Ba2MnMoO6 (space group R-3m, no. 166)
functional: ML-r²SCAN+U shifted to the HSE06 gap
photovoltaic efficiency limit of a 0.5 μm film from direct optical transitions: 20.9 %

AlClF4 (space group P2_1/c, no. 14)
functional: ML-r²SCAN shifted to the HSE06 gap + SOC
photovoltaic efficiency limit of a 0.5 μm film from direct optical transitions: 0.1 %

Na2SnSO6 (space group P-31c, no. 163)
functional: ML-r²SCAN shifted to the HSE06 gap
photovoltaic efficiency limit of a 0.5 μm film from direct optical transitions: 0.0 %

RbBaGe2 (space group P2_1/c, no. 14)
functional: ML-r²SCAN shifted to the HSE06 gap
photovoltaic efficiency limit of a 0.5 μm film from direct optical transitions: 19.8 %

Cs2KPb2Cl7 (space group I4/mmm)
functional: ML-r²SCAN+rVV10 shifted to the HSE06 gap
photovoltaic efficiency limit of a 0.5 μm film from direct optical transitions: 7.0 %

Ba10H8O4N6 (space group P-1, no. 2)
functional: ML-r²SCAN+rVV10 shifted to the HSE06 gap
photovoltaic efficiency limit of a 0.5 μm film from direct optical transitions: 9.0 %

Sr6B5O15 (space group P1, no. 1)
functional: ML-r²SCAN+U shifted to the HSE06 gap
photovoltaic efficiency limit of a 0.5 μm film from direct optical transitions: 15.9 %

ThNiBi (space group F-43m)
functional: ML-r²SCAN+rVV10 shifted to the HSE06 gap
photovoltaic efficiency limit of a 0.5 μm film from direct optical transitions: 10.3 %

Sr3FeNbO7 (space group P2/m)
functional: ML-r²SCAN+U shifted to the HSE06 gap
photovoltaic efficiency limit of a 0.5 μm film from direct optical transitions: 1.1 %

K3Rb12Al2S2F17 (space group P-1, no. 2)
functional: ML-r²SCAN shifted to the HSE06 gap
photovoltaic efficiency limit of a 0.5 μm film from direct optical transitions: 0.1 %

K2NaAl3Cd3As6 (space group P21)
functional: ML-r²SCAN+rVV10 shifted to the HSE06 gap
photovoltaic efficiency limit of a 0.5 μm film from direct optical transitions: 25.6 %

Sn3TePbSe9 (space group I-42d)
functional: ML-r²SCAN shifted to the HSE06 gap + SOC
photovoltaic efficiency limit of a 0.5 μm film from direct optical transitions: 17.9 %

K19Ag3SeO2F37 (space group P3_1, no. 144)
functional: ML-r²SCAN shifted to the HSE06 gap
photovoltaic efficiency limit of a 0.5 μm film from direct optical transitions: 13.2 %

RaVIO6 (space group P312, no. 149)
functional: ML-r²SCAN shifted to the HSE06 gap
photovoltaic efficiency limit of a 0.5 μm film from direct optical transitions: 4.8 %

K4Al2Sb2CO10 (space group P-3m1)
functional: ML-r²SCAN shifted to the HSE06 gap
photovoltaic efficiency limit of a 0.5 μm film from direct optical transitions: 0.0 %

Na5TiF11 (space group Cccm)
functional: ML-r²SCAN shifted to the HSE06 gap
photovoltaic efficiency limit of a 0.5 μm film from direct optical transitions: 0.0 %

BaGeF6 (space group R-3m)
functional: ML-r²SCAN shifted to the HSE06 gap
photovoltaic efficiency limit of a 0.5 μm film from direct optical transitions: 0.0 %

Ba2GaAlTe5 (space group Cmc2_1, no. 36)
functional: ML-r²SCAN+rVV10 shifted to the HSE06 gap
photovoltaic efficiency limit of a 0.5 μm film from direct optical transitions: 25.7 %

CuPtO3 (space group P-1, no. 2)
functional: ML-r²SCAN+U+rVV10 shifted to the HSE06 gap
photovoltaic efficiency limit of a 0.5 μm film from direct optical transitions: 8.9 %

Ca2PuO5 (space group C2/c, no. 15)
functional: ML-r²SCAN shifted to the HSE06 gap
photovoltaic efficiency limit of a 0.5 μm film from direct optical transitions: 2.6 %

AcZnAg2Sb3H4O9 (space group I4_1/a, no. 88)
functional: ML-r²SCAN shifted to the HSE06 gap
photovoltaic efficiency limit of a 0.5 μm film from direct optical transitions: 0.5 %

Sr6Ti5O15 (space group P1, no. 1)
functional: ML-r²SCAN+U shifted to the HSE06 gap
photovoltaic efficiency limit of a 0.5 μm film from direct optical transitions: 25.9 %

FeIn2Se4 (space group I-4)
functional: ML-r²SCAN shifted to the HSE06 gap
photovoltaic efficiency limit of a 0.5 μm film from direct optical transitions: 16.2 %

paracelsian-type SrGa2Si2O8
functional: ML-r²SCAN shifted to the HSE06 gap
photovoltaic efficiency limit of a 0.5 μm film from direct optical transitions: 0.0 %

Cs3YAl3Ni3F21 (space group Immm, no. 71)
functional: ML-r²SCAN shifted to the HSE06 gap
photovoltaic efficiency limit of a 0.5 μm film from direct optical transitions: 0.0 %

AuAcRuH6 (space group P2, no. 3)
functional: ML-r²SCAN shifted to the HSE06 gap
photovoltaic efficiency limit of a 0.5 μm film from direct optical transitions: 11.3 %

RaYF5 (space group C2/c)
functional: ML-r²SCAN shifted to the HSE06 gap
photovoltaic efficiency limit of a 0.5 μm film from direct optical transitions: 0.0 %

Ca2LaGaSe5 (space group Cmc21)
functional: ML-r²SCAN+rVV10 shifted to the HSE06 gap
photovoltaic efficiency limit of a 0.5 μm film from direct optical transitions: 18.8 %

Rb2GdYSiO6 (space group R3m, no. 160)
functional: ML-r²SCAN shifted to the HSE06 gap
photovoltaic efficiency limit of a 0.5 μm film from direct optical transitions: 0.0 %

KPdBr3 (space group P-1, no. 2)
functional: ML-r²SCAN+rVV10 shifted to the HSE06 gap
photovoltaic efficiency limit of a 0.5 μm film from direct optical transitions: 5.1 %

GdTlCl2F4 (space group P3, no. 143)
functional: ML-r²SCAN+rVV10 shifted to the HSE06 gap
photovoltaic efficiency limit of a 0.5 μm film from direct optical transitions: 1.6 %

Fe5Bi(PO4)6 (space group P2_1/m, no. 11)
functional: ML-r²SCAN+U shifted to the HSE06 gap
photovoltaic efficiency limit of a 0.5 μm film from direct optical transitions: 2.4 %